Estimated by a model fitted to DFT

- monoclinic hafnium oxide, v_O-Be_Hf: ML-DFT-HSE06 binding energy of the complex (positive means attraction) for Be_Hf′′ + v_O× → (Be_Hf–v_O)′′ 0.25 eV
- zincblende SiGe (#216), O_i-Br_Si, ordered arrangement of the alloy atoms: estimated DFT-HSE06 binding energy of the complex (positive means attraction) for Br_Si′ + O_i× → (Br_Si–O_i)′ 0.46 eV
- bixbyite indium oxide, Ta_In-Fe_In: ML-DFT-HSE06 binding energy of the complex (positive means attraction) for Fe_In× + Ta_In•• → (Fe_In–Ta_In)•• 0.15 eV
- aluminum nitride (AlN), Zn_Al-La_Al: surrogate DFT-HSE06 binding energy of the complex (positive means attraction) for La_Al• + Zn_Al× → (La_Al–Zn_Al)• 0.49 eV
- β-silicon nitride, Se_N-Ge_Si: surrogate DFT-HSE06 binding energy of the complex (positive means attraction) for Ge_Si× + Se_N′ → (Ge_Si–Se_N)′ 1.9 eV
- alpha-quartz GeO2 (P3121), Ti on Ge's site next to interstitial Cl: estimated DFT-HSE06 binding energy of the complex (positive means attraction) for Ti_Ge× + Cl_i′ → (Ti_Ge–Cl_i)′ 0.7 eV
- rutile tin dioxide, Sc_Sn-Al_Sn: ML-predicted DFT-HSE06 binding energy of the complex (positive means attraction) for EF at midgap -0.18 eV
- cadmium telluride (CdTe), Li_i-v_Cd: ML-predicted DFT-HSE06 binding energy of the complex (positive means attraction) for v_Cd′′ + Li_i• → (v_Cd–Li_i)′ 0.9 eV
- zinc-blende GaAs (F-43m), Se on As's site next to Ta on Ga's site: ML-predicted DFT-HSE06 binding energy of the complex (positive means attraction) for EF at the CBM 0.33 eV
- gallium nitride (GaN), v_N-In_Ga: ML-DFT-HSE06 binding energy of the complex (positive means attraction) for EF at the VBM 0.08 eV
- HZO (HfZrO4) (#7), Mn_Hf-Ga_Hf, ordered arrangement of the alloy atoms: ML-DFT-HSE06 binding energy of the complex (positive means attraction) for Ga_Hf• + Mn_Hf•• → (Ga_Hf–Mn_Hf)••• 0.25 eV
- diamond (carbon), N_i-Mg_C: ML-predicted DFT-HSE06 binding energy of the complex (positive means attraction) for Mg_C′′ + N_i× → (Mg_C–N_i)′′ 1.37 eV
- beta-gallium oxide (#12), Mo_Ga-C_O: ML-estimated DFT-HSE06 binding energy of the complex (positive means attraction) for C_O•••• + Mo_Ga• → (C_O–Mo_Ga)••••• -1.45 eV
- IGZO (InGaZnO4) (#10), W_Ga-W_Ga, ordered arrangement of the alloy atoms: ML-predicted DFT-HSE06 binding energy of the complex (positive means attraction) for EF at the CBM -0.1 eV
- c-boron arsenide, Cl_i-Mg_B: ML-estimated DFT-HSE06 binding energy of the complex (positive means attraction) for neutral defects 2 eV
- diamond-cubic Ge (Fd-3m), Ag on Ge's site next to interstitial K: surrogate DFT-HSE06 binding energy of the complex (positive means attraction) for neutral defects 1.18 eV